However they are worded, all statements below give machine-learned estimates of the named method's results, not calculations or measurements. Some random noise has been added.

For a system consisting of ZnSe containing an extra Na atom between lattice sites and one S atom in place of a host Se atom as nearest neighbours, the ML-HSE06 defect binding energy (pair and separate parts all uncharged, positive means bound) is about 0.87 eV.
The ML-r2SCAN data give the interfacial segregation energy for a single Co interstitial sitting between the Pt3Si film and the SiGe(001) surface (remark: an idealized interface) as -1.7 eV.
The entry for a substitutional N atom in the interfacial region of In (body-centred tetragonal)/Ge(001) (remark: an idealized interface) records the ML-r2SCAN dopant segregation energy (best interface site relative to the semiconductor interior, negative if the interface is preferred) as -2.0 eV.
We consider the 1NN complex of S on a host lattice site with the F_i defect in germanium, for which the ML-HSE06 pairing energy (isolated neutral defects minus neutral pair, positive if bound) is about 2.1 eV.
The ML-r2SCAN functional places the segregation energy (minimum dopant energy over interface sites minus its energy within the semiconductor) for an extra N atom between lattice sites at the interface of Ge(110) with an overlayer of Re (hcp) (remark: an idealized interface) at about -2.6 eV.
The interfacial segregation energy (energy at the preferred interface site, taking the semiconductor interior as zero) that ML-r2SCAN assigns to S at an interstitial site at the plane of contact between CoSi and Ge(001) (remark: an idealized interface) is about -2.5 eV.
The ML-HSE06 data give the trapping energy (energy released when the neutral cluster binds one more neutral interstitial) for the complex formed when a single F interstitial joins the vacancy-dopant cluster NV in germanium as 1.9 eV.
Within the ML-r2SCAN approximation, the segregation energy (energy change on moving the dopant from inside the semiconductor to its most stable interface site) for one Bi atom in place of a host Si atom located at the Si(001)/HfGe2 boundary (remark: an idealized interface) takes the value about -1.2 eV.
System: a single vanadium interstitial as a nearest neighbour of substitutional C on the Ge site in germanium (remark: all defects neutral); functional: ML-HSE06; binding energy: 1.40 eV.
The dopant segregation energy (best interface site relative to the semiconductor interior, negative if the interface is preferred) that ML-r2SCAN assigns to NiGe (MnP type) on SiGe(110) with an interstitial Au atom at the interface (remark: an idealized interface) is about -2.6 eV.
The ML-r2SCAN number for the segregation energy (dopant energy at the best interface site minus that inside the semiconductor) of the Nb interstitial located at the SiGe(001)/BeCu (relaxed from COD 9008807) boundary (remark: an idealized interface) is -1.6 eV.
For Ta(110) bonded to TiB(101) (FeB structure) with 13.0 atoms of B per square nanometre in between (remark: not checked against measurements), we find the ML-r2SCAN relaxed work of separation to be 4.7 J/m2.
According to ML-r2SCAN, the interfacial work of separation (both surfaces relaxed, impurity retained by the one that binds it more strongly) for Cd(0001) on baddeleyite-type ZrO2(111) with Mg at 1 monolayer coverage between them (remark: not checked against measurements) equals 0.84 J/m2.
For Os(0001)/B-ended TiB2(0001) (aluminium diboride structure) with 0.89 ML of C between film and substrate (remark: this method has passed no lab check, and failed one on pairs that react), the interfacial work of separation at the ML-r2SCAN+rVV10 level of theory is about 3.6 J/m2.
